Estimates from a network trained on simulations (not simulated directly)

La<sub>3</sub>TaO<sub>7</sub>(100) (Cmcm)/LaSF(001) (P4/nmm) junction by ML-r2SCAN+rVV10 (remark: this method failed a lab check) => work of separation 0.47 J m⁻²
tetragonal ZnGeN<sub>2</sub> (I-42d), germanium vacancy (VGe) by ML-HSE06 (remark: further charges may be stable) => (+1/0) thermodynamic transition level above the valence band edge 1.86 eV
Si0.5Ge0.5/Si0.46875Ge0.53125 on Si(001) by ML-HSE06 + SOC (remark: this method failed a lab check) => CBM of Si<sub>0.46875</sub>Ge<sub>0.53125</sub> relative to Si<sub>0.5</sub>Ge<sub>0.5</sub> 0.01 eV
Sc3AlCo3Pd (R-3m), (01-15) surface by ML-r2SCAN => specific surface energy 1.86 J m⁻²